Properties predicted by machine learning for possibly hypothetical materials (not simulated directly):

monolayer HfSe2 on Ti(0001); ML-r2SCAN+rVV10 with HSE06 band edges (remark: this method failed a lab check); electron barrier height 0.32 eV
AuAl₂ (111)–single-layer PbI₂ interface; ML-r2SCAN+rVV10 with HSE06 band edges (remark: this method failed a lab check); electron barrier height -0.15 eV
Ir (100)–single-layer SnS interface; ML-r2SCAN+rVV10 with HSE06 band edges (remark: this method failed a lab check); electron barrier height 0.80 eV
ZrN (100)–single-layer MoTe₂ interface; ML-r2SCAN+rVV10 with HSE06 band edges (remark: this method failed a lab check); electron barrier height 0.40 eV
Ru (101̄1)–single-layer GeSe interface; ML-r2SCAN+rVV10 with HSE06 band edges (remark: this method failed a lab check); electron barrier height 0.75 eV
monolayer ZrS3 on Ta(110); ML-r2SCAN+rVV10 with HSE06 band edges (remark: this method failed a lab check); electron barrier height -0.01 eV
Cr (100)–single-layer InSe interface; ML-r2SCAN+rVV10 with HSE06 band edges (remark: this method failed a lab check); electron barrier height 1.09 eV
Y (0001)–single-layer MoSSe (Se side down) interface; ML-r2SCAN+rVV10 with HSE06 band edges (remark: this method failed a lab check); electron barrier height 0.63 eV
Cu (111)–single-layer SnO interface; ML-r2SCAN+rVV10 with HSE06 band edges (remark: this method failed a lab check); electron barrier height 1.47 eV
Ga (010)–single-layer Bi₂Se₃ interface; ML-r2SCAN+rVV10 with HSE06 band edges (remark: this method failed a lab check); electron barrier height -0.79 eV
monolayer TiS3 on ZrC(100); ML-r2SCAN+rVV10 with HSE06 band edges (remark: this method failed a lab check); electron barrier height 0.17 eV
Ti (0001)–single-layer MoSSe (Se side down) interface; ML-r2SCAN+rVV10 with HSE06 band edges (remark: this method failed a lab check); electron barrier height 0.88 eV
Ca₂N–single-layer ZrSe₂ interface; ML-r2SCAN+rVV10 with HSE06 band edges (remark: this method failed a lab check); electron barrier height 0.14 eV
monolayer TiS3 on TiN(100); ML-r2SCAN+rVV10 with HSE06 band edges (remark: this method failed a lab check); electron barrier height 0.08 eV
Tl (101̄0)–single-layer GaS interface; ML-r2SCAN+rVV10 with HSE06 band edges (remark: this method failed a lab check); electron barrier height 0.36 eV
Ni (100)–single-layer SnS₂ interface; ML-r2SCAN+rVV10 with HSE06 band edges (remark: this method failed a lab check); electron barrier height 0.65 eV